Fe2Rh5Pd5 (C2/m, no. 12) by ML-r2SCAN → highest plasma frequency ωp in any direction 4.37 eV
HfPt4Zn2In (P4/mmm, no. 123) by ML-r2SCAN → highest plasma frequency ωp in any direction 7.29 eV
ZnGa2Ir6Au6 (Cm) by ML-r2SCAN → highest plasma frequency ωp in any direction 4.90 eV
Ni2Pd6Mn3 (P-1, no. 2) by ML-r2SCAN → highest plasma frequency ωp in any direction 3.66 eV
Ba4Pd2Zn (Cm) by ML-r2SCAN → highest plasma frequency ωp in any direction 1.97 eV
BaMg3 (Cmcm, no. 63) by ML-r2SCAN → highest plasma frequency ωp in any direction 3.64 eV
Fe2Sb4PtAu2 (Cm) by ML-r2SCAN+rVV10 → highest plasma frequency ωp in any direction 4.18 eV
Rh3Te2 (Cmcm, no. 63) by ML-r2SCAN → highest plasma frequency ωp in any direction 3.99 eV
TaNbInC (P-6m2) by ML-r2SCAN → highest plasma frequency ωp in any direction 4.81 eV
Mg14AuCu (Amm2, no. 38) by ML-r2SCAN → highest plasma frequency ωp in any direction 6.09 eV
MgRh14Sb (P4/mmm, no. 123) by ML-r2SCAN → highest plasma frequency ωp in any direction 4.84 eV
Ti2MoHg (P4/mmm) by ML-r2SCAN → highest plasma frequency ωp in any direction 4.57 eV